# Approximate values from a learned model for possibly hypothetical materials (not calculations)

formula & space group & method & remark & result \\
\hline
a-SiO2/a-HfO2 (oxide layer: 75% Mo + 25% Sc) & - & ML-r²SCAN & a learned potential made the glass; this method failed a lab check; the HfO2 is largely crystalline & ΔVt -0.197 V \\
CH5NaO6P2 & P21/c, no. 14 & ML-r2SCAN+rVV10 & - & me* 0.62 mₑ \\